Machine-learning estimates, not calculations

We ran ML-r²SCAN+rVV10 on a P6$_3$/mmc Ti$_2$AlN(0001)/Fd$\bar{3}$m C(100) stack (remark: this method failed a lab check: work of separation) and found that its work of separation per unit area is 6.07 J m⁻². We ran ML-r²SCAN+rVV10 on a P2$_1$/m V$_2$O$_5$(001)/Fd$\bar{3}$m ZnAl$_2$S$_4$(111) stack and found that its work of separation per unit area is 0.86 J m⁻².